junction between GaSb0.75As0.25 and InSb0.4375As0.5625 grown on In0.125Al0.875Sb(001) by ML-HSE06 + SOC -> predicted band gap of GaAs0.25Sb0.75 0.211 eV
junction between AlP0.6875As0.3125 and Ga0.875Al0.125As grown on Ge(110) by ML-HSE06 + SOC -> predicted band gap of AlAs0.3125P0.6875 1.97 eV
junction between Ga0.1875Al0.8125P and Ga0.625Al0.375As grown on GaAs(001) by ML-HSE06 + SOC -> predicted band gap of Al0.8125Ga0.1875P 1.85 eV
junction between Ge and Al0.5In0.5P grown on MgS(001) by ML-HSE06 + SOC -> predicted band gap of Ge 0.72 eV
junction between AlSb and Ga0.375In0.625P grown on GaAs0.1875Sb0.8125(001) by ML-HSE06 + SOC -> predicted band gap of AlSb 1.32 eV
In0.875Ga0.125As/CdS on In0.375Al0.625As(001) by ML-HSE06 + SOC -> predicted band gap of In0.875Ga0.125As 0.386 eV
junction between AlP0.3125As0.6875 and AlSb grown on Cd0.25Mg0.75Se(110) by ML-HSE06 + SOC -> predicted band gap of AlAs0.6875P0.3125 1.31 eV
junction between AlP0.25As0.75 and Mg0.5625Zn0.4375Te grown on GaSb(110) by ML-HSE06 + SOC -> predicted band gap of AlAs0.75P0.25 0.91 eV
In0.125Ga0.875As/Al0.0625Ga0.9375As0.25P0.75 on In0.5625Ga0.4375P(001) by ML-HSE06 + SOC -> predicted band gap of In0.125Ga0.875As 1.06 eV
MgSe/In0.1875Al0.8125As0.125Sb0.875 on InAs(110) by ML-HSE06 + SOC -> predicted band gap of MgSe 3.03 eV
junction between In0.5Ga0.5As0.9375Sb0.0625 and In0.125Al0.625Ga0.25As0.5Sb0.5 grown on AlP(001) by ML-HSE06 + SOC -> predicted band gap of In0.5Ga0.5As0.9375Sb0.0625 0.63 eV
In0.375Ga0.625As0.875Sb0.125/Al0.0625Ga0.9375As0.75Sb0.25 on InAs(001) by ML-HSE06 + SOC -> predicted band gap of In0.375Ga0.625As0.875Sb0.125 0.223 eV
junction between AlSb0.25As0.75 and Al0.6875In0.3125As grown on In0.375Ga0.625As(001) by ML-HSE06 + SOC -> predicted band gap of AlAs0.75Sb0.25 1.59 eV
AlAs0.125Sb0.875/Al0.625Ga0.375As0.1875Sb0.8125 on GaSb(001) by ML-HSE06 + SOC -> predicted band gap of AlAs0.125Sb0.875 1.49 eV
junction between CdTe0.875S0.125 and CdTe grown on CdSe0.6875Te0.3125(110) by ML-HSE06 + SOC -> predicted band gap of CdS0.125Te0.875 1.16 eV
junction between Zn0.75Mg0.25S0.3125Te0.6875 and Ga0.1875In0.8125P grown on InP(001) by ML-HSE06 + SOC -> predicted band gap of Zn0.75Mg0.25S0.3125Te0.6875 1.91 eV
junction between In0.375Ga0.625As0.25P0.75 and GaAs grown on AlAs(001) by ML-HSE06 + SOC -> predicted band gap of In0.375Ga0.625As0.25P0.75 1.67 eV
junction between CdTe0.375S0.625 and Cd0.6875Zn0.3125Te grown on CdSe0.1875Te0.8125(001) by ML-HSE06 + SOC -> predicted band gap of CdS0.625Te0.375 1.04 eV
junction between In0.5625Al0.4375As0.9375Sb0.0625 and Zn0.625Hg0.375Se grown on In0.81Al0.19As(001) by ML-HSE06 + SOC -> predicted band gap of In0.5625Al0.4375As0.9375Sb0.0625 1.04 eV
junction between Ge and Al0.6875In0.3125P grown on GaAs(001) by ML-HSE06 + SOC -> predicted band gap of Ge 0.73 eV
junction between AlSb0.8125As0.1875 and In0.3125Al0.6875As0.25P0.75 grown on InP(001) by ML-HSE06 + SOC -> predicted band gap of AlAs0.1875Sb0.8125 1.24 eV
junction between Al0.625Ga0.375As0.8125Sb0.1875 and Si0.5Ge0.40625Sn0.09375 grown on Ge(001) by ML-HSE06 + SOC -> predicted band gap of Al0.625Ga0.375As0.8125Sb0.1875 1.57 eV
junction between In0.4375Ga0.5625P0.1875Sb0.8125 and InP0.9375As0.0625 grown on In0.1875Ga0.8125Sb(001) by ML-HSE06 + SOC -> predicted band gap of In0.4375Ga0.5625P0.1875Sb0.8125 0.333 eV
junction between Mg0.5625Zn0.4375Te and InSb grown on CdTe(110) by ML-HSE06 + SOC -> predicted band gap of Zn0.4375Mg0.5625Te 1.97 eV
junction between Ge0.40625Si0.59375 and MgS0.25Se0.4375Te0.3125 grown on Ge(110) by ML-HSE06 + SOC -> predicted band gap of Si0.59375Ge0.40625 0.91 eV
junction between Sn0.03125Si0.96875 and Ge0.1875Si0.8125 grown on Si0.25Ge0.75(110) by ML-HSE06 + SOC -> predicted band gap of Si0.96875Sn0.03125 0.88 eV
junction between In0.1875Ga0.8125As0.3125Sb0.6875 and In0.875Ga0.125As0.5625Sb0.4375 grown on InAs(001) by ML-HSE06 + SOC -> predicted band gap of In0.1875Ga0.8125As0.3125Sb0.6875 0.320 eV
junction between GaSb and Hg0.375Zn0.125Cd0.5Se0.5625Te0.4375 grown on In0.375Ga0.625Sb(001) by ML-HSE06 + SOC -> predicted band gap of GaSb 0.323 eV
Si0.875Ge0.125/Ge on Si0.5625Ge0.4375(001) by ML-HSE06 + SOC -> predicted band gap of Si0.875Ge0.125 0.86 eV
junction between Ga0.5Al0.5As and Hg0.5Zn0.5S0.6875Se0.3125 grown on Ge(110) by ML-HSE06 + SOC -> predicted band gap of Al0.5Ga0.5As 1.97 eV
junction between Ga0.875In0.125N and In0.125Al0.125Ga0.75N grown on AlN(0001) by ML-HSE06 + SOC -> predicted band gap of In0.125Ga0.875N 2.63 eV
junction between Ga0.625Al0.375Sb and In0.375Al0.625P0.125Sb0.875 grown on InAs(110) by ML-HSE06 + SOC -> predicted band gap of Al0.375Ga0.625Sb 1.01 eV